Sr4Nb2O9 (P-3c1) / ML-r2SCAN meta-GGA (remark: without LO-TO splitting) / highest optical phonon frequency at Γ: 749 cm-1
Na3AlGa2Te6 (P1, triclinic) / ML-r2SCAN meta-GGA (remark: without LO-TO splitting) / highest optical phonon frequency at Γ: 303 cm-1